Estimates for ideal, clean interfaces

ML-r2SCAN+rVV10 predicts that a BiCuS2(001)/PdSe2(001) junction has a separation work of 0.34 J/m^2.
ML-r2SCAN+rVV10 predicts that a SrSnO3(001)/GaAs(110) junction has a separation work of 1.44 J/m^2.
ML-r2SCAN+rVV10 predicts that an A15 W(110)/BaMgF4(010) junction (remark: this method failed a lab check: work of separation) has a separation work of 0.91 J/m^2.
ML-r2SCAN+rVV10 predicts that a hexagonal Co(10-11)/NaNO3(0001) junction (remark: this method failed a lab check: work of separation) has a separation work of 1.93 J/m^2.
ML-r2SCAN+rVV10 gives a VB(010)/CoSn(10-10) junction a separation work of 3.76 J/m^2.
ML-r2SCAN+rVV10 gives a Cu2SnTe3(121)/ZnTe(110) junction (remark: this method failed a lab check: work of separation) a separation work of 0.43 J/m^2.
ML-r2SCAN+rVV10 predicts that a Ta5Ge3(110)/SrH2(100) junction (remark: this method failed a lab check: work of separation) has a separation work of 2.06 J/m^2.
ML-r2SCAN+rVV10 gives a Co2MnAl(111)/ZrGe(001) junction a separation work of 3.95 J/m^2.
ML-r2SCAN+rVV10 gives a Ti2AlN(0001)/polar orthorhombic ZrO2(210) junction (remark: this method failed a lab check: work of separation) a separation work of 2.41 J/m^2.
ML-r2SCAN+rVV10 predicts that a MnTiO3(01-12)/Zn2PN3(100) junction has a separation work of 2.19 J/m^2.
ML-r2SCAN+rVV10 gives a Co2AlSi2(0001)/SrZrN2(10-14) junction (remark: this method failed a lab check: work of separation) a separation work of 1.63 J/m^2.
ML-r2SCAN+rVV10 gives a LaPt2(111)/HgIn(01-12) junction a separation work of 2.25 J/m^2.
ML-r2SCAN+rVV10 predicts that an Au(111)/Cs2P3(100) junction (remark: this method failed a lab check: work of separation) has a separation work of 0.79 J/m^2.
ML-r2SCAN+rVV10 gives P-6m2 TaN(11-20) on I4/mcm Ta2Ni(110) a separation work of 4.82 J/m^2.
ML-r2SCAN+rVV10 gives a ThSe2(100)/PbSe(110) junction a separation work of 0.31 J/m^2.
ML-r2SCAN+rVV10 gives a Ba3V2O8(0001)/Er2O2Se(0001) junction a separation work of 0.5 J/m^2.
ML-r2SCAN+rVV10 predicts that Fd-3m LuIr2(100) on Pnma Cd2GeAs4(001) (remark: this method failed a lab check: work of separation) has a separation work of 2.83 J/m^2.
ML-r2SCAN+rVV10 gives a BiTi8O7(010)/Ag(111) junction a separation work of 1.31 J/m^2.
ML-r2SCAN+rVV10 predicts that a ZrPtGe(100)/TiGa3(001) junction has a separation work of 3.16 J/m^2.
ML-r2SCAN+rVV10 gives a VB2(10-11)/Os(0001) junction a separation work of 4.35 J/m^2.
ML-r2SCAN+rVV10 predicts that a Sr2Ru3O10(100)/YCo5(0001) junction has a separation work of 2.61 J/m^2.
ML-r2SCAN+rVV10 gives Fm-3m InTe(100) on P63/mmc V2AlC(10-10) a separation work of 1.09 J/m^2.
ML-r2SCAN+rVV10 predicts that P63/mmc Zn(0001) on Pm-3m NbRh3(111) has a separation work of 3.23 J/m^2.
ML-r2SCAN+rVV10 predicts that a Ti5Al2C3(0001)/CoSn2(101) junction has a separation work of 3.49 J/m^2.
ML-r2SCAN+rVV10 predicts that a Cr5B3(101)/LiBr(110) junction (remark: this method failed a lab check: work of separation) has a separation work of 0.8 J/m^2.
ML-r2SCAN+rVV10 predicts that I-4 Zr3Te(101) on P63/mmc Hf(0001) has a separation work of 3.07 J/m^2.
ML-r2SCAN+rVV10 gives a Na2S(111)/CaF2(111) junction a separation work of 0.29 J/m^2.
ML-r2SCAN+rVV10 predicts that Pm-3m NdHg(100) on I-42d CuGaSe2(101) (remark: this method failed a lab check: work of separation) has a separation work of 2.28 J/m^2.
ML-r2SCAN+rVV10 predicts that a PdSb2(110)/Mg2Si(110) junction (remark: this method failed a lab check: work of separation) has a separation work of 1.63 J/m^2.
ML-r2SCAN+rVV10 gives a LiTa3O8(110)/PbS(110) junction a separation work of 0.5 J/m^2.
ML-r2SCAN+rVV10 predicts that a GaGeTe(0001)/SrZn2P2(0001) junction has a separation work of 0.5 J/m^2.
ML-r2SCAN+rVV10 predicts that an In(110)/Ti5Se4(100) junction has a separation work of 1.07 J/m^2.